Estimated by a model fitted to DFT

Task: estimate the ML-HSE result for Ag_Hf–As_Hf in HfO₂ (hafnium dioxide) (space group Pca2₁, No. 29).
Answer: E_b (Ag_Hf′ + As_Hf• → (Ag_Hf–As_Hf)×, positive if bound) 0.81 eV

Task: estimate the ML-HSE result for Fe on Al's site next to Se on O's site in alpha-Al2O3 (space group R-3c) (remark: shallow levels aren't counted).
Answer: acceptor ionization energy (−/0) 4.37 eV

Q: What does surrogate r²SCAN give for migration of the As interstitial in 3C-carborundum (q = 0)?
A: The migration barrier is 1.64 eV.

Q: What does ML-predicted HSE give for Ag_Ga–Oᵢ in monoclinic gallia?
A: The E_b (Ag_Ga× + Oᵢ× → (Ag_Ga–Oᵢ)×, positive if bound) is 1.18 eV.

Task: estimate the ML-HSE result for Vac_N–Coᵢ in GaN (gallium(III) nitride) (remark: shallow levels aren't counted).
Answer: donor ionization energy (0/+) 0.57 eV